# A fitted model's guesses for possibly hypothetical materials (not first-principles results)

rhombohedral Tl$_{3}$SbSe$_{3}$ in R3m, #160; ML-r²SCAN and r²SCAN+rVV10; optical dielectric constant: 11
Sr2BiVO6 in Cmc21; ML-r²SCAN; optical dielectric constant: 3.7